potassium radium arsenide (KRaAs) (Pnma), at 300 K
functional: ML-r2SCAN+rVV10
median mean free path of heat-carrying phonons: 13.4 nm

K4Ca3(AsO4)3Br (P-43n), at 300 K
functional: ML-DFT (r2SCAN)
median mean free path of heat-carrying phonons: 8.8 nm

TmZnPO (R-3m), at 300 K
functional: ML-DFT (r2SCAN)
median mean free path of heat-carrying phonons: 65 nm

Ca5(TaO4)3F (Immm), at 300 K
functional: ML-DFT (r2SCAN)
median mean free path of heat-carrying phonons: 13.5 nm

GeS2 (Fdd2), at 300 K
functional: ML-r2SCAN+rVV10
median mean free path of heat-carrying phonons: 8.3 nm

barium lanthanum oxide (BaLa2O4) (P6_3), at 300 K
functional: ML-DFT (r2SCAN)
median mean free path of heat-carrying phonons: 23.7 nm

BaSrBi2O6 (P21), at 300 K
functional: ML-DFT (r2SCAN)
median mean free path of heat-carrying phonons: 10.8 nm

GeN (C2/m), at 300 K
functional: ML-r2SCAN+rVV10
median mean free path of heat-carrying phonons: 134 nm

Fr4W3I12O5 (Pm), at 300 K
functional: ML-r2SCAN+rVV10
median mean free path of heat-carrying phonons: 7.6 nm

LiMg2GaW3O10 (Cc), at 300 K
functional: ML-r2SCAN+U
median mean free path of heat-carrying phonons: 89 nm

strontium bismuth oxide (SrBi2O4) (P1), at 300 K
functional: ML-DFT (r2SCAN)
median mean free path of heat-carrying phonons: 14.1 nm

sodium hafnium oxide (Na2Hf6O13) (C2/m), at 300 K
functional: ML-DFT (r2SCAN)
median mean free path of heat-carrying phonons: 13.4 nm

ordered CdSb0.25P0.75 (Pc), at 300 K
functional: ML-DFT (r2SCAN)
median mean free path of heat-carrying phonons: 22.5 nm

Lu2HfO5 (Cmcm), at 300 K
functional: ML-DFT (r2SCAN)
median mean free path of heat-carrying phonons: 88 nm

La2SO6 (P4_2/mnm), at 300 K
functional: ML-DFT (r2SCAN)
median mean free path of heat-carrying phonons: 8.7 nm

NdLuAlGaO6 (R-3), at 300 K
functional: ML-DFT (r2SCAN)
median mean free path of heat-carrying phonons: 23.0 nm

iron vanadium fluoride (FeVF7) (Imma), at 300 K
functional: ML-r2SCAN+U
median mean free path of heat-carrying phonons: 3.30 nm

barium bismuth aluminum selenide (Ba2BiAlSe5) (Cmc2_1), at 300 K
functional: ML-r2SCAN+rVV10
median mean free path of heat-carrying phonons: 15.0 nm

Rb4CeY3Te8 (R-3m), at 300 K
functional: ML-DFT (r2SCAN)
median mean free path of heat-carrying phonons: 18.7 nm

Zr6TaNb2In3O24 (P-1), at 300 K
functional: ML-DFT (r2SCAN)
median mean free path of heat-carrying phonons: 8.8 nm

strontium lanthanum zirconium oxide (SrLa2ZrO6) (R3), at 300 K
functional: ML-DFT (r2SCAN)
median mean free path of heat-carrying phonons: 61 nm

EuI2 (P4/n), at 300 K
functional: ML-r2SCAN+rVV10
median mean free path of heat-carrying phonons: 9.4 nm

magnesium barium telluride (MgBa4Te5) (I-4), at 300 K
functional: ML-r2SCAN+rVV10
median mean free path of heat-carrying phonons: 19.5 nm

YbOF (R-3m), at 300 K
functional: ML-r2SCAN+rVV10
median mean free path of heat-carrying phonons: 32.5 nm